ML-DFT-r2SCAN predicts that Pd3RhTe8 (C2/m) has a net magnetic moment μ of 0.000 μB per atom. ML-r2SCAN + SOC predicts that Ca10Hf3GeN12 (P-1, #2) has a spin-splitting energy ΔE (CB) of 0.0 meV. ML-DFT-r2SCAN predicts that Cs2Ba2Na3Nd3W2O15 (Ia-3d, #230) has a gap to the next-higher conduction band of 0.10 eV. ML-r2SCAN+U predicts that K2VOF5 (I-42m, #121) has an estimated change in band gap per unit volumetric strain of -0.06 eV.